formula & method & remark & threshold shift [V] \\
\hline
amorphous SiO2/HfO2 with an oxide layer of 75% Nd and 25% Sc & ML-DFT (r2SCAN) & a learned potential made the glass; this method failed a lab check; the HfO2 is largely crystalline & -0.49 \\